Learned estimates of DFT results for known or invented materials

Crystal & Symmetry & Case & Functional & Remark & Result \\
\hline
SrZnF$_{4}$(001) with a PbSe(110) overlayer & - & - & ML-r²SCAN+rVV10 with HSE06 band edges & - & valence offset (film less substrate) 5.33 eV \\
ZnRh$_{2}$O$_{4}$ & Fd-3m & Li-on-Zn substitution, at the defect's most favorable μ limit & ML-r²SCAN with HSE06 band edges & further charges may be stable & formation energy with Fermi level in mid gap -0.15 eV \\
P63/mmc SrAgP(0001) on R-3c InF3(01-12) & - & - & ML-r²SCAN+rVV10 & this method failed a lab check & work of separation 1.73 J/m² \\
Fddd TiSi2(111) on Pcca BiGaO3(100), fit 2 & - & - & ML-r²SCAN+rVV10 with HSE06 band edges & this method failed a lab check & electron barrier 0.40 eV \\
TaIr/diamond(110) interface & - & - & ML-r²SCAN with HSE06 band edges & this method failed a lab check & electron barrier 4.33 eV \\
Pd & Fm-3m & dilute Mo solute & ML-r2SCAN & - & heat of solution from its element -0.71 eV \\
PON & Cc & - & ML-r2SCAN & - & electronic permittivity 3.03 \\
ZrGa on InP(001) & - & - & ML-r2SCAN & - & interface energy -0.47 J/m² \\
Pd$_{2}$AuF$_{8}$ & C2/m & - & ML-r²SCAN and HSE06 & - & static dielectric constant 6.7 \\
BiAg7Al6O14 & R-3 & - & ML-r2SCAN & - & estimated band gap 1.68 eV \\
GaP$_{3}$O$_{9}$ & P2$_{1}$/c & - & ML-r²SCAN+U & - & bulk modulus 54 GPa \\
PbF$_{2}$ & P4$_{2}$/mnm & (110)-oriented surface, from the bulk band edges & ML-r2SCAN & - & ionization potential 6.78 eV \\
Cs2P2S6 & Immm & - & ML-r²SCAN+rVV10 & - & shear modulus 6.5 GPa \\
Y$_{3}$HfRh$_{4}$ & R-3m & - & ML-r2SCAN & - & estimated band gap 0.00 eV \\
Ba$_{2}$PdSn & R3m & (11-20)-oriented surface & ML-r²SCAN+rVV10 & - & surface energy 0.53 J/m2 \\
MgO(100)/La$_{2}$Sn$_{2}$O$_{7}$(100) & - & - & ML-r²SCAN+rVV10 & this method failed a lab check & work of separation 1.01 J/m² \\
crystalline Mo$_{3}$Pd–Al$_{2}$O$_{3}$ interface & - & - & ML-r2SCAN & a learned potential made the glass & unrelaxed work of separation 2.12 J/m² \\
Zn$_{2}$TiO(PO$_{4}$)$_{2}$ & Cc & - & ML-r2SCAN & - & electron effective mass 8.3 m_e \\
scheelite NdNbO$_{4}$ & - & (001)-oriented surface & ML-r2SCAN & 4f levels left out & ionization potential 7.29 eV \\
MgV$_{2}$O$_{6}$ & Amm2 & (111)-oriented surface & ML-r2SCAN & - & surface energy 0.45 J/m2 \\
AgCuCdSiS$_{4}$ & Pc & neutral vacancy on the S sublattice, sulfur-rich environment & ML-r2SCAN & - & formation energy 2.55 eV \\
WRe$_{4}$C$_{2}$N & P-6m2 & - & ML-r2SCAN & - & estimated band gap 0.00 eV \\
amorphous 96.4SiO$_{2}$–2.1Al$_{2}$O$_{3}$–1.6B$_{2}$O$_{3}$ (mol%) & - & - & ML-r2SCAN & a learned potential made the glass & static dielectric constant 3.81 \\
a-Ta$_{0.84}$Al$_{0.1}$Zr$_{0.06}$O$_{1.724}$N$_{0.431}$ & - & - & ML-r²SCAN+rVV10 & a learned potential made the glass & formation energy -2.72 eV/atom \\
MgMoO4 & Cmcm & - & ML-DD-RSH-CAM & - & estimated band gap 7.50 eV \\
β-Al0.5In0.25Ga1.25O3/β-Al0.75In0.25GaO3 on β-Al0.75In0.5Ga0.75O3(010) & - & - & an ML model of a dielectric-dependent hybrid + SOC & this method failed a lab check & electron barrier from the first layer into the second 0.28 eV \\
BiCrAsO$_{6}$ & C2 & - & ML-r²SCAN+U and HSE06 & - & static dielectric constant 33.1 \\
Zr3SnPb2Se9 & R-3 & - & ML-r²SCAN and r²SCAN+rVV10 & - & static dielectric constant 46.9 \\
Y2Zn6Al3 & R-3m & - & ML-r2SCAN & - & estimated band gap 0.00 eV \\
La$_{12}$Y$_{8}$Ge$_{10}$Sb$_{5}$ & P3 & - & ML-PBEsol & - & shear modulus 35.7 GPa \\
PdCuH & P4/nmm & (101)-oriented surface & ML-RPBE & - & adsorption energy of H by RPBE -0.03 eV \\
Mg2Zr2N3 & R-3m & (10-14) surface & ML-r2SCAN & - & surface energy 1.23 J/m2 \\